Values estimated by a neural network for materials that may not exist:

When MgMn₂MoO₆ (space group R3̄) is calculated with ML-PBEsol+U, the electronic polarizability volume is 16.9 Å³ per formula unit.
We ran ML-r2SCAN on CdCoAs (space group P6̄2m) and found that its maximum spin moment within an atomic sphere is 1.06 μB.